Surrogate-model predictions

| compound | symmetry | case | method | remark | result |
|---|---|---|---|---|---|
| 3C-SiC | F-43m | Ag on Si's site next to Ge on C's site | surrogate HSE06 hybrid DFT | - | binding energy Eb (positive means attraction) for (Ag_{Si}–Ge_{C})⁺¹ formed from Ag_{Si}⁰ + Ge_{C}⁺¹ 1.21 eV |
| monoclinic HfO2 | P21/c | P on O's site next to interstitial O | ML-HSE06 hybrid DFT | - | binding energy Eb (positive means attraction) for neutral pair from neutral constituents 3.21 eV |
| θ-Al₂O₃ | C2/m | interstitial arsenic diffusion, neutral | estimated r2SCAN meta-GGA | - | migration barrier 0.23 eV |
| m-O₂Zr | - | defect pair of iron in an interstitial position and substitutional carbon on the oxygen site (Feᵢ–C_{O}) | ML-estimated HSE06 hybrid DFT | shallow levels aren't counted | ε(0/−1) − Ev 3.36 eV |
| GaN | - | defect pair of lithium in an interstitial position and substitutional titanium on the gallium site (Liᵢ–Ti_{Ga}) | ML-predicted HSE06 hybrid DFT | - | binding energy Eb (positive means attraction) for neutral pair from neutral constituents 0.16 eV |